| compound | symmetry | theory | 44 component of the elastic stiffness tensor in Voigt notation [GPa] |
|---|---|---|---|
| BiCuSe<sub>2</sub> | R-3m | ML-r2SCAN | 5.2 |
| CoGaPdPt | Pmmm | ML-r2SCAN | 97.0 |
| Ni3Au | R-3m | ML-r2SCAN | 60.0 |
| Nb<sub>5</sub>Ru<sub>2</sub> | R-3m | ML-r2SCAN | 83.9 |
| Ag<sub>2</sub>MnO<sub>6</sub>Te | P-31c | ML-r2SCAN+U | 4.7 |
| MgSc4Zn2 | I4/mmm | ML-r2SCAN | 53.2 |
| ordered AgGa<sub>0.25</sub>Al<sub>1.75</sub> | P-3m1 | ML-r2SCAN | 35.2 |
| Au<sub>2</sub>Ba<sub>8</sub>Ge | Cm | ML-r2SCAN | 6.8 |
| V4Cr3OsRh8 | P3m1 | ML-r2SCAN | 107.3 |
| Sr3Cu4Ge4 | Immm | ML-r2SCAN | 35.1 |
| HgSn<sub>2</sub> | I4/mmm | ML-r2SCAN | 8.4 |
| Ge<sub>2</sub>Sr<sub>3</sub>Zn<sub>4</sub> | C2/m | ML-r2SCAN | 34.9 |
| Al3Cr3O | Fd-3m | ML-r2SCAN | 85.4 |
| Ca<sub>3</sub>InV<sub>3</sub> | Pm | ML-r2SCAN | 24.8 |
| Ir<sub>7</sub>La<sub>8</sub>Ni<sub>3</sub>Pt<sub>2</sub> | C2/m | ML-r2SCAN | 30.4 |
| Be<sub>6</sub>CaCu | P4/mmm | ML-r2SCAN | 69.2 |
| Al<sub>4</sub>Ga<sub>7</sub>Ge<sub>5</sub> | P1 | ML-r2SCAN | 31.3 |
| Mg<sub>8</sub>SSe<sub>9</sub>Sn | Fdd2 | ML-r2SCAN+rVV10 and r2SCAN | 17.6 |
| As<sub>2</sub>CaGe | I-42d | ML-r2SCAN | 17.9 |
| BaY21Mg12Ge5 | Pmc21 | ML-r2SCAN | 28.7 |
| Ba<sub>3</sub>V<sub>8</sub>Y | R3m | ML-r2SCAN | 11.9 |
| Pd6CuGa | P4/mmm | ML-r2SCAN | 69.6 |
| MoZr8 | P6222 | ML-r2SCAN | 38.3 |
| Nb<sub>4</sub>Pd | P4/mmm | ML-r2SCAN | 40.0 |